Surrogate-model predictions for real and hypothetical materials

| Crystal | Method | Remark | Barrier height for holes going from the first layer to the second layer [eV] |
|---|---|---|---|
| In0.3125Al0.1875Ga0.5As/In0.6875Ga0.3125As0.6875P0.3125 interface, (110) orientation, at the in-plane lattice constant of InP | ML-HSE06 with spin–orbit coupling | this method failed a lab check | 0.1 |